A fitted model's guesses for possibly hypothetical materials (not calculations):

ML-r²SCAN+rVV10 predicts that a neutral indium vacancy in RhInAl2S4 (Cm) (indium chemical potential at its upper limit) has a formation energy of 1.45 eV. ML-r²SCAN+rVV10 predicts that CsCl-type scandium monoantimonide has a formation energy of -0.69 eV/atom. ML-HSE06 predicts that the TiGeTeF10 (01-1) surface (P1) (from the bulk band edges) has an ionization energy of 9.72 eV. ML-r²SCAN+rVV10 predicts that amorphous Hf0.35Zr0.33Ta0.32O2.16 (remark: a learned potential made the glass) has a Young's modulus of 126 GPa. ML-rev-vdW-DF2 predicts that WNb3Se2S6 (Imm2) has a formation energy of -1.00 eV/atom. ML-r²SCAN with HSE06's shift gives amorphous Ge0.4Sb0.12Te0.44Se0.04 (remark: a learned potential made the glass; this method failed a lab check) an estimated Tauc gap of 0.40 eV. ML-r²SCAN gives TiGa3 on AlGaAs2(110) an interface energy of 1.08 J/m². ML-PBE0 gives F on O's site in SiO2 (P3221) (remark: further charges may be stable) a transition level above valence band (0/-1) of 6.31 eV. ML-HSE06 gives Au3Y2Sb (Pmm2) an estimated band gap of 0.00 eV. ML-r²SCAN gives amorphous Te79Mg21 oxide (remark: a learned potential made the glass) a formation energy of -1.66 eV/atom. ML-r²SCAN predicts that TaY3O7 (P-1) has an estimated band gap of 4.08 eV. ML-r²SCAN+rVV10 gives amorphous Zn0.38Mg0.27Si0.2In0.15O1.275 (remark: a learned potential made the glass) a Young's modulus of 99 GPa. ML-r²SCAN gives the Sc2BRu2N (0001) surface (P-6m2) a surface energy of 2.22 J/m2. ML-r²SCAN gives SiO2/HfO2 (amorphous, oxide dipole layer with La/Tm = 50/50) (remark: a learned potential made the glass; this method failed a lab check; the HfO2 is largely crystalline) a threshold shift of -0.456 V. ML-r²SCAN+rVV10 gives amorphous Pb73Si27 oxide (remark: a learned potential made the glass) a formation energy of -1.87 eV/atom. ML-r²SCAN+rVV10 gives amorphous Sn0.79W0.12Ge0.09O2.12 (remark: a learned potential made the glass) a formation energy of -1.78 eV/atom. ML-RPBE gives the Zn9Rh2Ca (110) surface (I41/amd) an adsorption energy of N by RPBE of 0.35 eV. an ML model of a dielectric-dependent hybrid+SOC predicts that the BiAl0.75Y0.25O3/KNb0.5Sb0.5O3 heterojunction, pseudomorphic on PbHf0.25Sn0.75O3(001) (remark: this method failed a lab check) has an electron barrier from the first layer into the second of 0.31 eV. ML-optB86b-vdW gives HfOTe (P4/nmm) a formation energy of -2.25 eV/atom. ML-r²SCAN+rVV10 predicts that amorphous Si96N4 oxynitride with 65% N (remark: a learned potential made the glass) has a Young's modulus of 200 GPa. ML-r²SCAN predicts that the CuAlLi2Si2P10 (101) surface (C2/m) has a surface energy of 0.64 J/m2. ML-r²SCAN predicts that Zn2RhZr3 (P4/mmm) has an estimated band gap of 0.00 eV. ML-r²SCAN predicts that Pd2Mg3Au (P6/mmm) has a plasma frequency of 6.77 eV. ML-HSE06 gives fluorine incorporated on the selenium sublattice in CsTeSe3 (P21/c) (remark: further charges may be stable) a transition level above valence band (0/-1) of 0.40 eV.